Surrogate-model predictions

| crystal | functional | remark | work of interfacial separation [J m⁻²] |
|---|---|---|---|
| Fm-3m TaC(100) on F-43m AlAs(110) | estimated r²SCAN+rVV10 | this method failed a lab check: work of separation | 0.9 |
| Pm-3m SrMg(100) on R-3m B6P(10-11) | estimated r²SCAN+rVV10 | this method failed a lab check: work of separation | 2.88 |
| Cmcm ScGe(010)/Fm3̄m Fe₃Al(110) junction | estimated r²SCAN+rVV10 | - | 2.77 |
| Pm3̄m SmRh(111)/R3̄m RbNdSe₂(0001) junction | estimated r²SCAN+rVV10 | this method failed a lab check: work of separation | 0.56 |
| R3̄m PdCoO₂(011̄2)/P6₃/mmc MoSe₂(0001) junction | estimated r²SCAN+rVV10 | this method failed a lab check: work of separation | 0.63 |
| Cmcm ZrSi(001)/Ima2 Ca₂Ga₂O₅(010) junction | estimated r²SCAN+rVV10 | this method failed a lab check: work of separation | 2.24 |
| P4/nmm ZrSiS(001)/P3̄m1 Sc₂C(011̄1) junction | estimated r²SCAN+rVV10 | - | 1.46 |
| Pm-3m ThRh3(111) on Pm-3m TiRu(100) | estimated r²SCAN+rVV10 | - | 4.4 |